| Formula | Space group | Case | Functional | Remark | Result |
|---|---|---|---|---|---|
| a-Ge-Hf-O-N (cation ratio Ge:Hf = 63:37, N/(N+O) = 0.21) | - | - | ML-r2SCAN | a learned potential made the glass | static relative permittivity εr 12.7 |
| MgCdSe2 | P-4m2 | Co on Cd's site | an ML model of the study of a defect (r2SCAN, against HSE06's band edges) | further charges may be stable | formation energy of the defect with the Fermi level at mid-gap, under growth conditions that favour it 0.26 eV |
| SrMnO₂ | P6₃mc | - | ML-r2SCAN | - | estimated band-gap energy 1.55 eV |
| ML WSSe (S side down) supported on Tl(0001) | - | - | ML-r2SCAN+rVV10 | - | Wad (unrelaxed) 0.45 J/m² |
| LuN | Fm-3m | Lu migration by the vacancy mechanism, charge: 3, path: the easiest | ML-r2SCAN on a learned potential's paths | - | barrier height for migration 3.44 eV |
| glassy phosphorus silicon oxynitride (P₀.₆₈Si₀.₃₂O₂.₀₀₆N₀.₂₂₃) | - | - | ML-r2SCAN+rVV10 | a learned potential made the glass | modulus of elasticity 64 GPa |
| RaSr₇Ga₄Nb₄O₂₄ | P-4 | - | ML-PBE0 | without LO-TO splitting | maximum zone-center phonon frequency (no LO-TO splitting) 848 1/cm |
| CaCO₃ | P2₁2₁2₁ | - | ML-r2SCAN | - | enthalpy of formation -2.42 eV per atom |
| Sc₃ZrN₄ | Cmmm | - | ML-PBEsol | - | ρ(300 K) 10.1 uOhm cm |
| Ca3ZrO5 | I4/mcm | - | ML-r2SCAN+rVV10 | - | valence-band hole effective mass 1.49 m₀ |
| Hf₄TiC₄N | C2/m | Va_{Ti} migration, path: the easiest | ML-r2SCAN on a learned potential's paths | - | barrier height for migration 4.42 eV |
| CaMg(CO₃)₂ | R-3 | lanthanum-for-calcium substitution | ML-HSE06 | further charges may be stable | charge-state transition level (+1/0) referenced to the VBM 5.76 eV |
| LiAgCdSnSe₄ | Pc | lithium-on-silver antisite defect | ML-r2SCAN with HSE06 band edges | further charges may be stable | charge-state transition level (0/-1) referenced to the VBM 1.82 eV |
| Sr3Ga2N4 | C2/c | neutral N vacancy, N-rich | ML-r2SCAN+rVV10 | - | formation energy 2.84 eV |
| Fm-3m MgO(100) on R-3c IrF3(01-12) | - | - | ML-r2SCAN+rVV10 with HSE06 band edges | - | band offset VBM(MgO) − VBM(IrF₃) -0.43 eV |
| Al₅C₃P | P6₃mc | - | ML-r2SCAN | - | compression modulus 145 GPa |
| interface between Pt₇Cu and ZnO(10-10) | - | - | ML-r2SCAN with HSE06 band edges | this method failed a lab check | Ec − EF at the interface 0.55 eV |
| glassy Ta₀.₇₃Se₀.₁₉In₀.₀₈ | - | - | ML-r2SCAN with HSE06's shift | a learned potential made the glass; this method failed a lab check | estimated optical band gap Eg from the Tauc plot 2.57 eV |
| Ca₂Ge₆O₁₁N₂ | Cm | - | ML-r2SCANh | without LO-TO splitting | maximum zone-center phonon frequency (no LO-TO splitting) 945 1/cm |
| LiSnO₂ | Fddd | - | ML-r2SCAN+U | - | effective mass of electrons 0.61 m₀ |
| ZrSiSb | P4/nmm | - | ML-r2SCAN | - | Drude plasma energy ħΩ_p 4.47 eV |
| Au | I4₁/amd | germanium dissolved at low concentration | ML-r2SCAN | - | solution energy relative to the elemental solute 0.61 eV |
| Ba₂GaAlS₅ | Cmc2₁ | vacant aluminum site, Δμ at the growth limit of lowest defect ΔHf | ML-r2SCAN+rVV10 with HSE06 band edges | further charges may be stable | formation energy (EF = Eg/2) 1.18 eV |
| WRu₃Si₂ | P4/mmm | neutral vacant ruthenium site, Ru-rich | ML-r2SCAN | - | formation energy 1.94 eV |